Machine-learning estimates, not calculations

* PtGe(101) on top of CdTe(110): ML-r2SCAN+rVV10 (remark: this method failed a lab check: work of separation) work of separation W<sub>sep</sub> 1.08 J/m²
* Ca(110) on top of bcc W(100): ML-r2SCAN+rVV10 work of separation W<sub>sep</sub> 2.28 J/m²
* AgBr(110) on top of BeO<sub>2</sub>H<sub>2</sub>(001): ML-r2SCAN+rVV10 work of separation W<sub>sep</sub> 0.27 J/m²
* P63/mmc Lu(0001) on F-43m CuI(110): ML-r2SCAN+rVV10 (remark: this method failed a lab check: work of separation) work of separation W<sub>sep</sub> 1.81 J/m²
* P-3m1 BaMg2As2(0001) on R-3m B(10-11): ML-r2SCAN+rVV10 work of separation W<sub>sep</sub> 1.7 J/m²
* Pm-3m MgAu(110) on F-43m Li2AgSb(110): ML-r2SCAN+rVV10 (remark: this method failed a lab check: work of separation) work of separation W<sub>sep</sub> 1.44 J/m²
* Ru(0001) on top of NiSb(10-11): ML-r2SCAN+rVV10 work of separation W<sub>sep</sub> 3.19 J/m²
* Fm-3m HoN(100) on P-3m1 La2O2S(0001): ML-r2SCAN+rVV10 work of separation W<sub>sep</sub> 1.01 J/m²